Machine-learning estimates.

compound	space group	system	method	remark	result
InGaP₂(001) covered by Ti₃Cu₄	-	-	ML-r²SCAN	-	interface energy -0.8 J m-2
(010)-oriented SCl₂O₆ surface	C2/c, monoclinic	from the bulk band edges	ML-r²SCAN+rVV10	-	IP 8.8 eV
MnGaFeSnF₁₁	P3̄m1, trigonal	-	ML-r²SCAN+U and HSE06	-	static dielectric constant ε0 10
(312̄)-oriented CrV₂O₆ surface	C2/m, monoclinic	-	ML-r²SCAN	-	H adsorption energy (r2SCAN) -0.7 eV
GaSe monolayer on a Pd(100) electrode	-	-	ML-r²SCAN+rVV10	-	work of separation without relaxation 1.2 J m-2
H2K2IrO4	C2/m	-	ML-HSE06	-	predicted Eg 1.8 eV
SrSiOTe₂	P2₁2₁2₁, orthorhombic	strontium vacancy (V_Sr) diffusion, ion charge: 2, path: the easiest	ML-HSE06 on a learned potential's paths	-	migration barrier 0.8 eV
C₁₄H₁₃NO₄S	P2₁, monoclinic	-	ML-r²SCAN	-	ΔEf -0.2 eV atom⁻¹
Rh3Ti on amorphous HfSiO4 with 2 O/nm² between them	-	-	ML-r²SCAN	a learned potential made the glass	ideal work of separation with unrelaxed surfaces 1.8 J m-2
a-Ge₁₆As₁₃S₅₉Se₁₂	-	-	ML-r²SCAN+D3	a learned potential made the glass	per-atom formation energy -0.1 eV atom⁻¹
LaTiNbSnAs₂Ir₂	F4̄3m, cubic	-	ML-HSE06	-	predicted Eg 0.9 eV
bcc Nb(111) deposited on orthorhombic GeS(100)	-	-	ML-r²SCAN+rVV10 with HSE06 band edges	this method failed a lab check	Schottky barrier Φn 0.7 eV